Estimates only: a machine-learned model predicted what each named method would give, and no value below is a calculation or measurement. Some random noise has been added.

Entry for interstitial Pt bound to a vacant site bordered by four As in substitutional positions in diamond-cubic Ge (Fd-3m): ML-predicted HSE06 trap binding energy (last interstitial only, all species neutral, positive if trapped) = 2.3 eV.
Turning to Ti on Ge's site next to interstitial Ti in diamond-cubic Ge (Fd-3m), the ML-predicted HSE06 binding energy of the complex (neutral defects, positive = bound) amounts to about 1.3 eV.
The value we adopt for the ML-predicted HSE06 binding energy of the complex for neutral pair from neutral constituents (isolated defects minus complex) of Ca on Ge's site next to interstitial Mo in diamond-cubic Ge (Fd-3m) is about 2.6 eV.
Using ML-predicted HSE06, we find that the binding energy (positive if they attract) (between neutral defects) for the Co–Sr complex (Co_i–Sr_Si) in zincblende Si0.5Ge0.5 (F-43m, ordered alloy structure) is about 2.1 eV.
Turning to the vacancy-dopant cluster Ga3V in Si after capturing the Al interstitial (remark: all defects neutral), the ML-predicted HSE06 incremental interstitial binding energy amounts to 3.7 eV.
Turning to diamond-cubic Ge (#227) containing interstitial Cu attached to the Ga3V complex (remark: all defects neutral), the ML-predicted HSE06 interstitial-to-cluster binding energy amounts to about 3.16 eV.
Q: What is the ML-predicted HSE06 binding energy (positive if they attract) (between neutral defects) for interstitial Mn next to interstitial Nb in diamond cubic Si (Fd-3m)? A: 1.1 eV.
This section concerns a nearest-neighbor Mnᵢ–Cᵢ pair in silicon-I, whose binding energy Eb (neutral defects, > 0 is attractive) in ML-predicted HSE06 is 1.5 eV.
The predicted neutral-interstitial binding energy for the complex formed when interstitial Au joins a cluster of one C substituted next to a vacancy in diamond-cubic germanium (#227), using ML-predicted HSE06, is 5.0 eV.
Using ML-predicted HSE06, we find that the sequential binding energy (energy with which the preformed neutral cluster holds one further neutral interstitial) for a vacancy whose nearest neighbours include three Ga in diamond cubic Si (Fd-3m) after capturing the Cu_i defect is 2.6 eV.
Entry for interstitial Zn next to Al incorporated on the Si sublattice in zinc-blende SiGe (alloy with ordered site occupancy): ML-predicted HSE06 Eb (positive means attraction) for neutral pair from neutral constituents = about 1.9 eV.
ML-predicted HSE06 puts the total binding energy for the dopant-decorated vacancy N3BeV in Si (remark: all defects neutral) at 8.76 eV.
Turning to the Al$_{Ge}$–Mn$_{Ge}$ complex in α-germanium, the ML-predicted HSE06 binding energy E$_{b}$ (neutral defects, energy released on pairing) amounts to 0.2 eV.
